# A fitted model's guesses for possibly hypothetical materials (not calculations)

Q: What does ML-r2SCAN with HSE06 band edges give for a Ni₂In₃/4H-SiC(0001) Schottky junction (remark: this method failed a lab check)?
A: The electron barrier height is 1.27 eV.

Task: estimate the ML-r2SCAN with HSE06 band edges result for a Pd₃Pb/c-BN(110) Schottky junction (remark: this method failed a lab check).
Answer: electron barrier height 2.48 eV

Task: estimate the ML-r2SCAN with HSE06 band edges result for a La₃S₄/InP(110) Schottky junction (remark: this method failed a lab check).
Answer: electron barrier height 0.15 eV

Q: What does ML-r2SCAN with HSE06 band edges give for a NbCrN/ZnO(0001) Schottky junction (remark: this method failed a lab check)?
A: The electron barrier height is -0.58 eV.

Q: What does ML-r2SCAN with HSE06 band edges give for a NiZn/β-Ga₂O₃(001) Schottky junction (remark: this method failed a lab check)?
A: The electron barrier height is 0.78 eV.

Task: estimate the ML-r2SCAN with HSE06 band edges result for a Ti₃AlC₂/GaN(101̄0) Schottky junction (remark: this method failed a lab check).
Answer: electron barrier height 0.75 eV

Q: What does ML-r2SCAN with HSE06 band edges give for a Ti₃Ga/AlN(0001) Schottky junction (remark: this method failed a lab check)?
A: The electron barrier height is 2.80 eV.

Q: What does ML-r2SCAN with HSE06 band edges give for an AuCu/3C-SiC(001) Schottky junction (remark: this method failed a lab check)?
A: The electron barrier height is 0.47 eV.

Q: What does ML-r2SCAN with HSE06 band edges give for a CuTe/β-Ga₂O₃(001) Schottky junction (remark: this method failed a lab check)?
A: The electron barrier height is 1.01 eV.

Task: estimate the ML-r2SCAN with HSE06 band edges result for a RhTe₂/Si(110) Schottky junction (remark: this method failed a lab check).
Answer: electron barrier height 0.57 eV

Q: What does ML-r2SCAN with HSE06 band edges give for a Zr₂Si/InGaAs₂(110) Schottky junction (remark: this method failed a lab check)?
A: The electron barrier height is -0.13 eV.

Task: estimate the ML-r2SCAN with HSE06 band edges result for a Mn₅Si₃/SiGe(110) Schottky junction (remark: this method failed a lab check).
Answer: electron barrier height 0.62 eV

Task: estimate the ML-r2SCAN with HSE06 band edges result for a V₃Si/SiGe(110) Schottky junction (remark: this method failed a lab check).
Answer: electron barrier height 0.60 eV

Task: estimate the ML-r2SCAN with HSE06 band edges result for Ni2Si on F-terminated diamond(111) (remark: this method failed a lab check).
Answer: electron barrier height 0.94 eV

Task: estimate the ML-r2SCAN with HSE06 band edges result for an Yb₃Ge₅/Si(001) Schottky junction (remark: this method failed a lab check).
Answer: electron barrier height 0.15 eV

Task: estimate the ML-r2SCAN with HSE06 band edges result for a MoP/4H-SiC(0001) Schottky junction (remark: this method failed a lab check).
Answer: electron barrier height 0.89 eV

Task: estimate the ML-r2SCAN with HSE06 band edges result for a TaPd₃/α-Ga₂O₃(0001) Schottky junction (remark: this method failed a lab check).
Answer: electron barrier height 0.85 eV

Task: estimate the ML-r2SCAN with HSE06 band edges result for a Ca₂In/ZnO(0001̄) Schottky junction (remark: this method failed a lab check).
Answer: electron barrier height -0.01 eV

Q: What does ML-r2SCAN with HSE06 band edges give for an YSb/SiGe(001) Schottky junction (remark: this method failed a lab check)?
A: The electron barrier height is 0.46 eV.

Q: What does ML-r2SCAN with HSE06 band edges give for an IrGa/GaP(001) Schottky junction (remark: this method failed a lab check)?
A: The electron barrier height is 1.22 eV.

Q: What does ML-r2SCAN with HSE06 band edges give for a ScSn₂/GaN(101̄0) Schottky junction (remark: this method failed a lab check)?
A: The electron barrier height is 0.60 eV.

Q: What does ML-r2SCAN with HSE06 band edges give for a CuAl₂/GaSb(001) Schottky junction (remark: this method failed a lab check)?
A: The electron barrier height is 0.34 eV.

Q: What does ML-r2SCAN with HSE06 band edges give for a Gd₅Si₃/4H-SiC(0001) Schottky junction (remark: this method failed a lab check; 4f levels left out)?
A: The electron barrier height is 1.04 eV.

Task: estimate the ML-r2SCAN with HSE06 band edges result for a TiPt₃/Ge(111) Schottky junction (remark: this method failed a lab check).
Answer: electron barrier height 0.68 eV